These calculated values have been blurred a little, so none is exact.

Next is the AlAsP (P content 18.75%)–GaAs heterointerface, (001) orientation, at the in-plane lattice constant of GaAs, where approximate HSE06 + spin-orbit coupling puts the conduction band offset ΔEc (positive if lower in AlAs0.8125P0.1875) at about 0.05 eV.
The conduction band offset ΔEc (positive if lower in ZnTe) that approximate HSE06 + spin-orbit coupling assigns to ZnTe/CdSe on InP(001) is -1.8 eV.
The approximate HSE06 + spin-orbit coupling result for the conduction band offset ΔEc (positive if lower in In0.5625Al0.4375As0.6875Sb0.3125) of the In0.5625Al0.4375As0.6875Sb0.3125–In0.25Al0.125Ga0.625As0.1875Sb0.8125 heterointerface, (110) orientation, at the in-plane lattice constant of InAs is 0.23 eV.
The entry for In0.5625Ga0.4375As0.0625P0.9375/GaAs on GaAs(001) records the approximate HSE06 + spin-orbit coupling conduction band offset ΔEc (positive if lower in In0.5625Ga0.4375As0.0625P0.9375) as about -0.1 eV.
With the approximate HSE06 + spin-orbit coupling functional, the conduction band offset ΔEc (positive if lower in GaAs) for the GaAs–In0.4375Al0.3125Ga0.25As heterointerface, (001) orientation, at the in-plane lattice constant of GaAs works out to about 0.2 eV.
We consider ZnS0.0625Se0.875Te0.0625/ZnSe on GaAs(001), for which the approximate HSE06 + spin-orbit coupling conduction band offset ΔEc (positive if lower in ZnS0.0625Se0.875Te0.0625) is -0.07 eV.
Note that the approximate HSE06 + spin-orbit coupling conduction band offset ΔEc (positive if lower in InP) for the InP–MgSSe (Se content 37.5%) heterointerface, (110) orientation, at the in-plane lattice constant of InP (remark: this method failed a lab check: barrier for electrons) is about 0.83 eV.
Next is the CdSeTe (Te content 25%)–MgSTe (Te content 56.25%) heterointerface, (001) orientation, at the in-plane lattice constant of CdS0.5Te0.5, where approximate HSE06 + spin-orbit coupling puts the conduction band offset ΔEc (positive if lower in CdSe0.75Te0.25) at about 1.2 eV.
According to approximate HSE06 + spin-orbit coupling, the conduction band offset ΔEc (positive if lower in In0.8125Ga0.1875As) for the InGaAs (In content 81.25%)–InP heterointerface, (001) orientation, at the in-plane lattice constant of InP equals about 0.6 eV.
Evaluating the conduction band offset ΔEc (positive if lower in Si0.5Ge0.5) for the SiGe (Ge content 50%)–Ge heterointerface, (001) orientation, at the in-plane lattice constant of Ge with approximate HSE06 + spin-orbit coupling gives 0.51 eV.
